Compound, Symmetry, Method, Result
Lu2CaZrO6, "P21/c, monoclinic", ML-r²SCANh, electronic permittivity 3.9
ordered BaSr0.5Ca0.5ZnS3, "Pnma, orthorhombic", "ML-HSE06, on the structure from r²SCAN+rVV10", electronic permittivity in HSE06 4.8
orthorhombic LaRhO3, -, ML-DFT-HSE06, electronic permittivity 7.0
ScAgGe9Te5O6, P21/m, ML-DFT-HSE06, electronic permittivity 10
Y2(TeO4)3, "R-3c, rhombohedral", ML-DFT-HSE06, electronic permittivity 2.9
ZnP2N4, "I-4, tetragonal", ML-DFT-HSE06, electronic permittivity 4.3
AcGdZrTeO7, P-1, ML-DFT-HSE06, electronic permittivity 4.1
PbS2O4F2·H2O, "C2/c, monoclinic", ML-DFT-r2SCAN, electronic permittivity by r2SCAN 2.8
BaHg4Te5, "Pbam, orthorhombic", ML-r²SCAN and r²SCAN+rVV10, electronic permittivity 11
AgSN4, "C2/c, monoclinic", ML-r²SCAN and HSE06, electronic permittivity 4.3
RhAl3P2Se2, "Cmm2, orthorhombic", ML-DFT-r2SCAN, electronic permittivity by r2SCAN 10
CaTc2SnF18, "Pna21, orthorhombic", ML-DFT-HSE06, electronic permittivity 2.4
RaO3, "Aea2, orthorhombic", ML-DFT-r2SCAN, electronic permittivity 3.0
LaTa7O19, "P-6c2, hexagonal", ML-DFT-r2SCAN, electronic permittivity 5.1
Tb2S3, "R-3m, rhombohedral", ML-r²SCAN and r²SCAN+rVV10, electronic permittivity 5.6
Ca3Mn3Bi2B4O15, R3, ML-DFT-r2SCAN, electronic permittivity 3.9